Neural-network predictions for real and hypothetical materials (not calculations).

Within ML-HSE06 + SOC, the In0.0625Al0.625Ga0.3125Sb/AlGaSb (Al content 6.25%) heterojunction, pseudomorphic on InP(001) (remark: this method failed a lab check) is found to have a valence band step from Al0.0625Ga0.9375Sb to In0.0625Al0.625Ga0.3125Sb of -0.2 eV.
GaAs/In0.3125Al0.5Ga0.1875P on Si0.375Ge0.625(001) was studied in ML-HSE06 + SOC (remark: this method failed a lab check), where its valence band step from In0.3125Al0.5Ga0.1875P to GaAs equals 0.8 eV.
Within ML-HSE06 + SOC, the SiGe (Ge content 65.625%)/SiGe (Ge content 87.5%) heterojunction, pseudomorphic on Si0.875Ge0.125(001) (remark: this method failed a lab check) is found to have a valence band step from Si0.125Ge0.875 to Si0.34375Ge0.65625 of -0.2 eV.
Within ML-HSE06 + SOC, Hg0.125Mg0.875S/AlAs0.75P0.25 on AlP(110) (remark: this method failed a lab check) is found to have a valence band step from AlAs0.75P0.25 to Hg0.125Mg0.875S of -1.6 eV.
the MgSe/AlAsSb (Sb content 87.5%) heterojunction, pseudomorphic on InP(001) was studied in ML-HSE06 + SOC (remark: this method failed a lab check), where its valence band step from AlAs0.125Sb0.875 to MgSe equals -2.3 eV.
the Si0.65625Ge0.21875Sn0.125/In0.375Ga0.625As0.125P0.875 heterojunction, pseudomorphic on InP(110) was studied in ML-HSE06 + SOC (remark: this method failed a lab check), where its valence band step from In0.375Ga0.625As0.125P0.875 to Si0.65625Ge0.21875Sn0.125 equals 0.5 eV.
Within ML-HSE06 + SOC, the GeSn (Sn content 12.5%)/SiGe (Ge content 15.625%) heterojunction, pseudomorphic on GaAs(110) (remark: this method failed a lab check) is found to have a valence band step from Si0.84375Ge0.15625 to Ge0.875Sn0.125 of 0.8 eV.
Al0.5Ga0.5As0.75P0.25/In0.8125Ga0.1875P on GaAs(001) was studied in ML-HSE06 + SOC (remark: this method failed a lab check), where its valence band step from In0.8125Ga0.1875P to Al0.5Ga0.5As0.75P0.25 equals 0.0 eV.
Within ML-HSE06 + SOC, In0.0625Ga0.9375As/In0.125Ga0.875As0.375P0.625 on GaAs(001) (remark: this method failed a lab check) is found to have a valence band step from In0.125Ga0.875As0.375P0.625 to In0.0625Ga0.9375As of 0.2 eV.
the Al0.125Ga0.875As0.5625P0.4375/SiGe (Ge content 50%) heterojunction, pseudomorphic on Ge(001) was studied in ML-HSE06 + SOC (remark: this method failed a lab check), where its valence band step from Si0.5Ge0.5 to Al0.125Ga0.875As0.5625P0.4375 equals -0.4 eV.
Within ML-HSE06 + SOC, the GaAsSb (Sb content 37.5%)/AlAs heterojunction, pseudomorphic on Ge(110) (remark: this method failed a lab check) is found to have a valence band step from AlAs to GaAs0.625Sb0.375 of 1.2 eV.
Cd0.625Mg0.375Te/MgTe on MgTe(001) was studied in ML-HSE06 + SOC (remark: this method failed a lab check), where its valence band step from MgTe to Cd0.625Mg0.375Te equals 0.5 eV.
Within ML-HSE06 + SOC, Zn0.5Cd0.5Se/In0.125Al0.8125Ga0.0625As0.625P0.25Sb0.125 on Zn0.3125Cd0.6875Se(001) (remark: this method failed a lab check) is found to have a valence band step from In0.125Al0.8125Ga0.0625As0.625P0.25Sb0.125 to Zn0.5Cd0.5Se of -0.7 eV.
Within ML-HSE06 + SOC, the InAs/Al0.0625Ga0.9375As0.0625Sb0.9375 heterojunction, pseudomorphic on InP(001) (remark: this method failed a lab check) is found to have a valence band step from Al0.0625Ga0.9375As0.0625Sb0.9375 to InAs of -0.6 eV.
Si0.28125Ge0.71875/Si0.78125Ge0.21875 on Si0.5625Ge0.4375(001) was studied in ML-HSE06 + SOC (remark: this method failed a lab check), where its valence band step from Si0.78125Ge0.21875 to Si0.28125Ge0.71875 equals 0.4 eV.
Si0.96875Sn0.03125/Si0.34375Ge0.65625 on GaAs(110) was studied in ML-HSE06 + SOC (remark: this method failed a lab check), where its valence band step from Si0.34375Ge0.65625 to Si0.96875Sn0.03125 equals -0.3 eV.
the InAlP (In content 75%)/ZnSeTe (Te content 31.25%) heterojunction, pseudomorphic on InP(110) was studied in ML-HSE06 + SOC (remark: this method failed a lab check), where its valence band step from ZnSe0.6875Te0.3125 to In0.75Al0.25P equals 0.0 eV.
Within ML-HSE06 + SOC, the Hg0.3125Zn0.6875S0.3125Se0.6875/ZnSSe (Se content 68.75%) heterojunction, pseudomorphic on Ge(001) (remark: this method failed a lab check) is found to have a valence band step from ZnS0.3125Se0.6875 to Hg0.3125Zn0.6875S0.3125Se0.6875 of 0.2 eV.
Within ML-HSE06 + SOC, the MgS/GaAsP (P content 37.5%) heterojunction, pseudomorphic on GaAs(001) (remark: this method failed a lab check) is found to have a valence band step from GaAs0.625P0.375 to MgS of -2.3 eV.
Within ML-HSE06 + SOC, the SiGe (Ge content 75%)/InGaAs (In content 12.5%) heterojunction, pseudomorphic on Si0.1875Ge0.8125(001) (remark: this method failed a lab check) is found to have a valence band step from In0.125Ga0.875As to Si0.25Ge0.75 of 0.3 eV.
Within ML-HSE06 + SOC, In0.8125Ga0.1875As0.3125P0.6875/In0.125Ga0.875As on In0.5625Al0.4375P(001) (remark: this method failed a lab check) is found to have a valence band step from In0.125Ga0.875As to In0.8125Ga0.1875As0.3125P0.6875 of -0.2 eV.
Within ML-HSE06 + SOC, Al0.625Ga0.375As0.3125P0.6875/In0.75Al0.25P on Al0.1875Ga0.8125Sb(001) (remark: this method failed a lab check) is found to have a valence band step from In0.75Al0.25P to Al0.625Ga0.375As0.3125P0.6875 of 0.2 eV.
the Al0.4375Ga0.5625As0.8125Sb0.1875/In0.0625Ga0.9375As0.875P0.125 heterojunction, pseudomorphic on GaAs(001) was studied in ML-HSE06 + SOC (remark: this method failed a lab check), where its valence band step from In0.0625Ga0.9375As0.875P0.125 to Al0.4375Ga0.5625As0.8125Sb0.1875 equals 0.1 eV.
the ZnSTe (Te content 31.25%)/InAlP (In content 56.25%) heterojunction, pseudomorphic on AlP(001) was studied in ML-HSE06 + SOC (remark: this method failed a lab check), where its valence band step from In0.5625Al0.4375P to ZnS0.6875Te0.3125 equals 0.1 eV.
Within ML-HSE06 + SOC, Hg0.5Zn0.5S/In0.0625Al0.9375N0.6875P0.3125 on GaAs(001) (remark: this method failed a lab check) is found to have a valence band step from In0.0625Al0.9375N0.6875P0.3125 to Hg0.5Zn0.5S of 0.0 eV.
Within ML-HSE06 + SOC, AlAs0.0625P0.9375/InP0.125Sb0.875 on InAs(110) (remark: this method failed a lab check) is found to have a valence band step from InP0.125Sb0.875 to AlAs0.0625P0.9375 of -1.2 eV.
Si/GaAs0.25P0.75 on Hg0.25Cd0.75Se(110) was studied in ML-HSE06 + SOC (remark: this method failed a lab check), where its valence band step from GaAs0.25P0.75 to Si equals 0.1 eV.
the InAlAs (In content 62.5%)/In0.0625Ga0.9375As0.875P0.125 heterojunction, pseudomorphic on GaSb(001) was studied in ML-HSE06 + SOC (remark: this method failed a lab check), where its valence band step from In0.0625Ga0.9375As0.875P0.125 to In0.625Al0.375As equals -0.4 eV.
the InAlAs (In content 56.25%)/In0.375Al0.4375Ga0.1875As0.4375Sb0.5625 heterojunction, pseudomorphic on InP(001) was studied in ML-HSE06 + SOC (remark: this method failed a lab check), where its valence band step from In0.375Al0.4375Ga0.1875As0.4375Sb0.5625 to In0.5625Al0.4375As equals -0.7 eV.
Within ML-HSE06 + SOC, the In0.375Ga0.625As0.6875Sb0.3125/AlPSb (Sb content 87.5%) heterojunction, pseudomorphic on InAs(001) (remark: this method failed a lab check) is found to have a valence band step from AlP0.125Sb0.875 to In0.375Ga0.625As0.6875Sb0.3125 of 0.3 eV.
Within ML-HSE06 + SOC, In0.375Ga0.625As/In0.9375Ga0.0625As0.5P0.5 on GaAs(001) (remark: this method failed a lab check) is found to have a valence band step from In0.9375Ga0.0625As0.5P0.5 to In0.375Ga0.625As of 0.1 eV.
Within ML-HSE06 + SOC, the ZnTe/Hg0.1875Zn0.1875Mg0.625S heterojunction, pseudomorphic on ZnTe(001) (remark: this method failed a lab check) is found to have a valence band step from Hg0.1875Zn0.1875Mg0.625S to ZnTe of 1.4 eV.